These notes report only estimates from a machine-learned model of what the named methods would give, not calculations or measurements. Some random noise has been added.

At the ML-HSE06 level, the association energy (energy released on pairing, with all species neutral) for a pair of adjacent defects in orthorhombic Si2N2O comprising a single S interstitial and an extra Ta atom between lattice sites is 5.5 eV.
The ML-r2SCAN value of the relaxed work of adhesion for the Al(001)/β-gallia-type Ga2O3(010) junction incorporating 2/3 ML of B (remark: not checked against measurements) is 1.8 J/m2.
This section concerns an extra Ta atom between lattice sites at the buried interface of Ni3Ge-covered Si(110) (remark: an idealized interface), whose energy of segregation (dopant at the optimal interface site minus dopant in the semiconductor) in ML-r2SCAN is -3.0 eV.
If ML-r2SCAN+rVV10 is used for an overlayer of Ir(111) on ZrO2(001) (baddeleyite structure) with 0.15 ML of F at the buried interface (remark: this method failed a lab check: a work of adhesion's change between two substrates), the resulting impurity-modified work of separation is about 1.5 J/m2.
Modelling Cu at an interstitial site at the Si(001) face beneath a layer of amorphous Ga0.9Al0.1O1.5 (remark: an idealized interface; a learned potential made the glass) with ML-r2SCAN, one finds that the segregation energy per dopant atom is 0.02 eV.
For a pair of adjacent defects in Si (Fd-3m) comprising an extra F atom between lattice sites and substitutional Ca, the ML-HSE06 pair binding energy (neutral charge states, negative if unbound) is about 2.0 eV.
The ML-r2SCAN data give the relaxed separation work (lower of the values for leaving the impurity on the film or on the substrate) for the CuAu(101)-on-ZrO2(001) (tetragonal zirconia structure) interface carrying B at a dose of 1.2e15 cm^-2 (remark: not checked against measurements) as 1.20 J/m².
What does ML-HSE06 give for the binding energy (separated minus paired, all defects neutral) of Fe at an interstitial site in the first coordination shell of a single Na atom replacing Si in SiGe, ordered as zinc blende (the real alloy is random)? 2.0 eV.
In this work, the interfacial work of separation for In(101) on RuB2(210) (ruthenium diboride structure) with 6.8e14 atoms/cm² of S trapped beneath the film (remark: not checked against measurements) at the ML-r2SCAN level is 0.67 J/m².
Here the interface segregation energy for the amorphous TaYO4/Si(001) heterointerface hosting Hf at an interstitial site (remark: an idealized interface; a learned potential made the glass) is given by ML-r2SCAN as about -1.5 eV.
For reference, the ML-r2SCAN bulk-to-interface transfer energy (dopant energy at the best interface site minus that in the semiconductor) for B occupying one Si site at the interface of Si(001) with an overlayer of ErAs (rock salt) (remark: an idealized interface) is about -0.7 eV.
Property: pair binding energy; system: a substitutional vanadium atom with one B atom in place of a host Ge atom as its nearest neighbour in germanium (remark: all defects neutral); ML-HSE06 value: 0.9 eV.
The neutral-pair binding energy that ML-HSE06 assigns to Nb occupying one Ge site immediately neighbouring the Ba-on-Si substitution in SiGe (F-43m) is 3.24 eV.
Note that the ML-r2SCAN+rVV10 relaxed work of adhesion for the Pd(001)/tungsten carbide-type MoC(10-10) boundary decorated with C at a dose of 1.4e15 cm^-2 (remark: this method has passed no lab check, and failed one on pairs that react) is about 3.5 J/m2.
The trap binding energy (last interstitial only, all species neutral, positive if trapped) obtained with ML-HSE06 for B at an interstitial site added to a cluster of three B substituted next to a vacancy in Si is 4.9 eV.
[ML-r2SCAN] The work of separation (relaxed, with the impurity staying on whichever surface gives the lower energy) for Ir(001) deposited over 3/4 ML of N on Fe2P-type Pd2Si(10-11) (remark: not checked against measurements) is about 1.3 J/m2.
For the W(110)/Co-ended CoSi(111) (FeSi structure) interface with an amount of F equivalent to 0.21 ML (remark: this method has passed no lab check, and failed one on pairs that react), we find the ML-r2SCAN+rVV10 interfacial work of separation (both surfaces relaxed, impurity retained by the one that binds it more strongly) to be 3.13 J/m2.
ML-HSE06 | interstitial Mn paired with Sb substituting for Zn at nearest-neighbour distance in zinc-blende ZnTe | pair binding energy (energy of the isolated neutral defects minus that of the neutral pair) | about 1.8 eV
